Surrogate-model predictions

1. rhombohedral AlLaO3 (R-3c), Cu_i-H_i: ML-predicted hybrid DFT (HSE06) (remark: shallow levels aren't counted) charge-state transition level (-2/0) referenced to the VBM 5.16 eV